About these data: all values are estimated by a machine-learned model of the named method and are neither calculated nor measured. Some random noise has been added.

Note that the ML-estimated r2SCAN interface segregation energy for substitutional Be at the boundary between Ge(111) and a film of WNi4 (relaxed from COD 1523560) (remark: an idealized interface) is about -1.0 eV.
In ML-estimated HSE06, the pair binding energy associated with Nb on the Ge sublattice and S occupying one Ge site side by side in germanium (remark: all defects neutral) is about 1.7 eV.
According to ML-estimated HSE06, the binding energy (energy released when two neutral defects form a neutral pair) for Ca occupying one Ge site with the Pt-on-Ge substitution as its nearest neighbour in Ge equals about 1.12 eV.
The segregation energy (energy change on moving the dopant from inside the semiconductor to its most stable interface site) for an interstitial Al atom at the junction of NiGa and Si(001) (remark: an idealized interface), according to ML-estimated r2SCAN, is -2.77 eV.
In the case of the complex formed when the Nb interstitial joins a vacancy decorated with four Te on adjacent substitutional sites in Si (Fd-3m), the interstitial detachment energy (cost of moving the added interstitial far from the cluster, all species neutral) from ML-estimated HSE06 is 0.2 eV.
Here the interface segregation energy (lowest-energy interface site minus semiconductor bulk site) for Y5Si3 on Ge(001) with an extra N atom between lattice sites at the interface (remark: an idealized interface) is given by ML-estimated r2SCAN as -4.61 eV.
Checked the ML-estimated HSE06 neutral-pair binding energy for Be substituting for Zn next to a single N atom replacing Se in zinc-blende ZnSe and got about 1.0 eV.
